crystal	symmetry	case	method	migration barrier [eV]
cubic PbSe	Fm-3m, cubic	selenium vacancy (V_{Se}) diffusion, ion charge: -2, path: the easiest	ML-r2SCAN+rVV10 on a learned potential's paths	1.60